Estimated by a model fitted to DFT

crystal & theory & remark & work per unit area to separate the interface into two free surfaces [J m⁻²] \\
\hline
Fm-3m ytterbium(111) grown on P4_2/nmc zirconia(101) & surrogate r2SCAN+rVV10 & this method failed a lab check: work of separation & 1.5 \\